Formula	Theory	Remark	ΔV_th [V]
amorphous SiO2/HfO2 with an oxide layer of 75% Pm and 25% Gd	ML-r²SCAN	a learned potential made the glass; this method failed a lab check; the HfO2 is largely crystalline	-0.532